Machine-learning estimates, not calculations

At the estimated DFT-HSE06 level, S_F–Be_Ca in fluorite CaF₂ (remark: shallow levels aren't counted) shows an ε(-3/-1) − Ev of 9.35 eV.
According to ML-predicted DFT-HSE06, Liᵢ–Gaᵢ in β-Ga₂O₃ [C2/m, no. 12] (remark: shallow levels aren't counted) has an ε(0/+2) − Ev of 4.13 eV.
According to ML-predicted DFT-HSE06, Oᵢ–W_Zn in ZnSe (remark: shallow levels aren't counted) has an ε(+1/+2) − Ev of 1.1 eV.
According to estimated DFT-HSE06, Nb_Si–Ag_Si in hafnon (HfSiO₄) (remark: shallow levels aren't counted) has an ε(-4/-3) − Ev of 6.4 eV.
According to surrogate DFT-HSE06, As on Ge's site next to interstitial Co in diamond-cubic Ge [Fd-3m] (remark: shallow levels aren't counted) has an ε(0/+1) − Ev of 0.61 eV.
According to ML-predicted DFT-HSE06, Zn_Si–Mg_Si in α-quartz SiO₂ (remark: shallow levels aren't counted) has an ε(-3/-2) − Ev of 4.51 eV.
According to ML-predicted DFT-HSE06, Naᵢ–P_N in beta-Si₃N₄ (remark: shallow levels aren't counted) has an ε(-1/+1) − Ev of 4.42 eV.
At the ML-predicted DFT-HSE06 level, S_Si–Ga_Si in zinc-blende Si₀.₅Ge₀.₅ [F4̄3m, no. 216] (ordered mixed crystal) (remark: shallow levels aren't counted) shows an ε(0/+1) − Ev of 0.73 eV.
At the estimated DFT-HSE06 level, Oᵢ–P_Hf in monoclinic HfO₂ [P2₁/c, no. 14] (remark: shallow levels aren't counted) shows an ε(-5/-3) − Ev of 5.57 eV.
According to ML-DFT-HSE06, a vanadium interstitial defect complexed with C at a substitutional site in Si (remark: shallow levels aren't counted) has an ε(+1/+2) − Ev of 0.32 eV.
At the estimated DFT-HSE06 level, Nb_Sr–Li_Sr in antiferrodistortive TiSrO₃ (remark: shallow levels aren't counted) shows an ε(+2/+3) − Ev of 0.22 eV.
According to surrogate DFT-HSE06, Be_Al–As_N in AlN (remark: shallow levels aren't counted) has an ε(+2/+3) − Ev of 0.64 eV.
According to ML-DFT-HSE06, Coᵢ–Mg_Si in 4H-SiC (remark: shallow levels aren't counted) has an acceptor ionization energy (-1/0) of 1.59 eV.
At the ML-predicted DFT-HSE06 level, Al on Si's site next to Ge on Zr's site in ZrSiO4 [I41/amd] (remark: shallow levels aren't counted) shows an ε(-3/-1) − Ev of 5.02 eV.
At the ML-estimated DFT-HSE06 level, a vacancy of Cd next to interstitial K in zinc-blende CdTe [F-43m] (remark: shallow levels aren't counted) shows an ε(-1/+1) − Ev of 0.27 eV.
At the ML-estimated DFT-HSE06 level, Pᵢ–P_Ga in GaP (remark: shallow levels aren't counted) shows an ε(0/+1) − Ev of 1.46 eV.